According to ML-DFT-r2SCAN, a (10-12)-oriented surface of Zn2CdO3 (space group P-3m1, No. 164) (from the bulk band edges) has a VBM depth below vacuum of 5.18 eV.

At the ML-r²SCAN+rVV10 level, a neutral missing cesium atom (v_Cs) in CsCu3Se3 (space group P63/mcm, No. 193) (μ_Cs at the Cs-rich limit) shows an E_f of 3.35 eV.

According to ML-DFT-HSE06, K2CaCuCl5 (space group Cmc21, No. 36) has a predicted VBM–CBM gap of 4.06 eV.

At the ML-DFT-r2SCAN level, ZrO2 with an AlCr overlayer, interfacial oxygen 2 nm⁻² (remark: a learned potential made the glass; this method failed a lab check) shows an effective workfunction Φ_eff of 3.71 eV.

At the ML-HSE06+D3 level, Sn3Se2S (space group C2/m, No. 12) shows a predicted VBM–CBM gap of 0.00 eV.

According to ML-DFT-r2SCAN, LaCrSiN (space group P4/nmm) has a shear modulus of elasticity of 62 GPa.

According to ML-r²SCAN+rVV10, monolayer MoSSe (Se side down) in contact with HfSiS has a work per unit area to rigidly separate the interface of 0.30 J/m2.

According to ML-DFT-HSE06, a substitutional phosphorus impurity at the selenium site (P_Se) in GeSe2 (space group P42/nmc, No. 137) (remark: further charges may be stable) has a (1+/0) thermodynamic transition level above the valence band edge of 0.68 eV.

According to an ML model of a dielectric-dependent hybrid+SOC, BiScO3/KNbO3 on SrTiO3(001) (remark: this method failed a lab check) has a conduction band offset Ec(KNbO3) − Ec(BiScO3) of -1.45 eV.

According to ML-DFT-r2SCAN, Bi in the Pd matrix (T = 400 K) has a ΔG_seg (bulk → GB) of -0.46 eV.

At the ML-DFT-HSE06 level, amorphous Ta50Si50 oxynitride with 33% N (remark: a learned potential made the glass) shows a predicted bandgap with tail states of 3.24 eV.

According to ML-r²SCAN+rVV10, monolayer BiOCl on Cd(10-10) has a work per unit area to rigidly separate the interface of 0.27 J/m2.

According to ML-DFT-r2SCAN, the (103) surface of Ag2ZnAlF7 (space group Imma) has a VBM depth below vacuum of 6.56 eV.

At the ML-DFT-r2SCAN level, glassy silicon lanthanum scandium oxynitride (La/(Si+La+Sc) = 0.36, Sc/(Si+La+Sc) = 0.25, N/(N+O) = 0.4) (remark: a learned potential made the glass) shows a form. energy of -2.61 eV per atom.

At the ML-DFT-r2SCAN level, Nb2Ga5Ge (space group P-4m2, No. 115) shows an unscreened plasma frequency of 3.63 eV.

At the ML-r²SCAN+rVV10 level, W(110) on MoO2(010) (tugarinovite structure) (remark: this method failed a lab check) shows a W_sep of 3.19 J/m2.